Values estimated by a neural network for known or invented materials:

β-Al1.25In0.25Ga0.5O3–β-Ga0.75Al1.25O3 heterointerface, strained to β-Ga2O3 (−201) by an ML model of a dielectric-dependent hybrid+SOC (remark: this method failed a lab check) -> valence-band edge of β-Al1.25In0.25Ga0.5O3 above that of β-Al1.25Ga0.75O3 0.17 eV
CaSnO3–K0.5Ag0.5Nb0.25Sb0.75O3 heterointerface, strained to Ba0.5Sr0.5Sn0.5Ge0.5O3 (001) by an ML model of a dielectric-dependent hybrid+SOC (remark: this method failed a lab check) -> valence-band edge of CaSnO3 above that of K0.5Ag0.5Nb0.25Sb0.75O3 -0.84 eV
KNb0.75Sb0.25O3/CaSnO3 on Ba0.5Sr0.5TiO3(001) by an ML model of a dielectric-dependent hybrid+SOC (remark: this method failed a lab check) -> valence-band edge of KNb0.75Sb0.25O3 above that of CaSnO3 0.50 eV
NaNbO3–KSb0.5Nb0.5O3 heterointerface, strained to Ba0.5Sr0.5TiO3 (001) by an ML model of a dielectric-dependent hybrid+SOC (remark: this method failed a lab check) -> valence-band edge of NaNbO3 above that of KNb0.5Sb0.5O3 0.39 eV
NaSb0.5Ta0.5O3–SrTi0.75Zr0.25O3 heterointerface, strained to LSAT (001) by an ML model of a dielectric-dependent hybrid+SOC (remark: this method failed a lab check) -> valence-band edge of NaTa0.5Sb0.5O3 above that of SrZr0.25Ti0.75O3 -0.74 eV
Sr0.5Ba0.5TiO3–PbSnO3 heterointerface, strained to GdScO3 (001) by an ML model of a dielectric-dependent hybrid+SOC (remark: this method failed a lab check) -> valence-band edge of Ba0.5Sr0.5TiO3 above that of PbSnO3 -0.23 eV
β-Ga0.75Al1.25O3–β-Al1.25In0.5Ga0.25O3 heterointerface, strained to β-Al0.25In0.25Ga1.5O3 (−201) by an ML model of a dielectric-dependent hybrid+SOC (remark: this method failed a lab check) -> valence-band edge of β-Al1.25Ga0.75O3 above that of β-Al1.25In0.5Ga0.25O3 -0.29 eV
β-Ga0.75Al1.25O3–β-Al1.25In0.25Ga0.5O3 heterointerface, strained to β-Al0.75Ga1.25O3 (010) by an ML model of a dielectric-dependent hybrid+SOC (remark: this method failed a lab check) -> valence-band edge of β-Al1.25Ga0.75O3 above that of β-Al1.25In0.25Ga0.5O3 0.07 eV